- Ca2NiO4 (space group #156): ML-HSE06 estimated band gap 1.96 eV
- Ba3La2Al11Cu4Au2 (space group Pmma): ML-HSE06 estimated band gap 0.00 eV
- NaInSi (space group P4/nmm): ML-HSE06 estimated band gap 0.00 eV
- RbLi6SbO6 (space group R-3m): ML-HSE06 estimated band gap 5.03 eV
- FeNbO2RhS4 (space group #4): ML-HSE06 estimated band gap 0.95 eV
- LuNd3O6 (space group #206): ML-HSE06 (remark: 4f levels left out) estimated band gap 4.71 eV
- CaPo3Sr2 (space group #164): ML-HSE06 estimated band gap 2.08 eV
- Be3MgTe4 (space group #31): ML-HSE06 estimated band gap 3.03 eV
- BBiPbS4 (space group #4): ML-HSE06 estimated band gap 2.49 eV
- CsAlF4·2H2O (space group #15): ML-HSE06 estimated band gap 8.67 eV
- La3RuN5 (space group I4/mcm): ML-HSE06 estimated band gap 0.32 eV
- CsLuO2 (space group #194): ML-HSEsol estimated band gap 4.18 eV
- BaBiCdDyTe5 (space group #62): ML-DD-RSH-CAM (remark: 4f levels left out) estimated band gap 1.43 eV
- Ge2HgNiO6 (space group #148): ML-HSE06 estimated band gap 2.67 eV
- CoGaSn2Sb3 (space group Pmm2): ML-HSE06 estimated band gap 0.00 eV
- Br2Cr2I2PbTe2 (space group #164): ML-HSE06 estimated band gap 0.86 eV